Surrogate-model predictions

InGaZnO4 [P2/m], W on Zn's site next to interstitial Li, an ordered alloy by ML-estimated HSE -> Eb (positive if bound) for W(Zn)^4+ + Li(i)^+ -> (W(Zn)–Li(i))^5+ -1.2 eV
rhombohedral LaAlO3, Ga–C defect pair (Ga(La)–C(O)) by ML-predicted HSE -> Eb (positive if bound) for Fermi energy at the conduction band edge 0.06 eV
2H-WSe2 [P63/mmc], Si–Be defect pair (Si(W)–Be(W)) by ML-HSE (remark: shallow levels aren't counted) -> (-/2-) CTL above the VBM 0.57 eV
GaAs, H–Co defect pair (H(i)–Co(i)) by ML-HSE -> Eb (positive if bound) for Co(i)^+ + H(i)^- -> (Co(i)–H(i))^0 0.87 eV
AlN, Cl–Y defect pair (Cl(i)–Y(Al)) by ML-HSE (remark: shallow levels aren't counted) -> (0/-) CTL above the VBM 3.17 eV
cubic BAs [F-43m], Sb–I defect pair (Sb(B)–I(As)) by ML-predicted HSE -> Eb (positive if bound) for neutral defects 0.53 eV
sinoite (Si2N2O), Na–Sr defect pair (Na(i)–Sr(Si)) by ML-HSE (remark: shallow levels aren't counted) -> (0/-) CTL above the VBM 1.87 eV
α-quartz SiO2, vacancy–As defect pair (V(O)–As(O)) by surrogate HSE (remark: shallow levels aren't counted) -> (3+/2+) CTL above the VBM 0.44 eV
β-Si3N4 [P63/m], Si on N's site next to Sn on Si's site by estimated HSE -> Eb (positive if bound) for Si(N)^- + Sn(Si)^0 -> (Si(N)–Sn(Si))^- 1.93 eV
CdTe, Cd-vacancy-assisted migration of Cd-site Be, q = -2 by ML-estimated r²SCAN -> migration barrier 1.58 eV
ferroelectric orthorhombic HfO2, Cu–In defect pair (Cu(i)–In(Hf)) by ML-estimated HSE -> Eb (positive if bound) for Fermi energy at the conduction band edge 0.15 eV
anatase TiO2 [I41/amd], Ca on Ti's site next to Zr on Ti's site by estimated HSE -> Eb (positive if bound) for Ca(Ti)^0 + Zr(Ti)^0 -> (Ca(Ti)–Zr(Ti))^0 0 eV
Ge [Fd-3m], Mn migration by the interstitial mechanism, diamond-cubic, charge +1 by surrogate HSE -> migration barrier 0.37 eV
ZrSiO4 [I41/amd], Pd migration by the interstitial mechanism, zircon-type, charge 0 by ML-predicted r²SCAN -> migration barrier 0.3 eV
4H-SiC, Si-vacancy-assisted migration of Si-site Cu, q = +1 by estimated HSE -> migration barrier 4.21 eV
corundum (Al2O3), vacancy–Be defect pair (V(O)–Be(Al)) by ML-estimated HSE (remark: shallow levels aren't counted) -> (2+/+) CTL above the VBM 0.41 eV
antiferrodistortive SrTiO3, F–Te defect pair (F(i)–Te(O)) by estimated HSE -> Eb (positive if bound) for Te(O)^6+ + F(i)^- -> (Te(O)–F(i))^5+ 1.14 eV
bixbyite Sc2O3, interstitial Mn diffusion, q = +4 by surrogate r²SCAN -> migration barrier 2 eV
InP, S–Cu defect pair (S(P)–Cu(In)) by ML-estimated HSE (remark: shallow levels aren't counted) -> (0/-) CTL above the VBM 0.19 eV
GaN, vacancy–Si defect pair (V(Ga)–Si(Ga)) by ML-predicted HSE -> Eb (positive if bound) for Si(Ga)^+ + V(Ga)^3- -> (Si(Ga)–V(Ga))^2- 1.57 eV
hexagonal La2O3 [P-3m1], Ge on La's site next to interstitial Ni by ML-predicted HSE -> Eb (positive if bound) for Fermi energy at the conduction band edge 0.87 eV
C [Fd-3m], Te on C's site next to interstitial vanadium (V, which isn't a vacancy) by surrogate HSE -> Eb (positive if bound) for Te(C)^0 + vanadium(i)^0 -> (Te(C)–vanadium(i))^0 2.84 eV
ZnO, Si–Nb defect pair (Si(Zn)–Nb(Zn)) by ML-estimated HSE (remark: shallow levels aren't counted) -> (4+/3+) CTL above the VBM 1.3 eV
α-quartz GeO2, Ti–Cd defect pair (Ti(Ge)–Cd(Ge)) by surrogate HSE -> Eb (positive if bound) for neutral defects 0.57 eV